Surrogate-model predictions for known or invented materials (not first-principles results):

We ran ML-r²SCAN on Mg₃Sr₂S₅ [No. 36] and found that its static dielectric constant κ is 12.1. We ran ML-r2SCAN+rVV10 on SnInTe₃ [No. 162] and found that its static dielectric constant κ is 18.3. When Nb₆Fe₂Ba₄Fr₃CsO₂₄ [No. 160] is calculated with ML-PBEsol+U, the static dielectric constant κ is 93. When Rb₃VO₈C [No. 8] is calculated with ML-r²SCAN, the static dielectric constant κ is 6.32.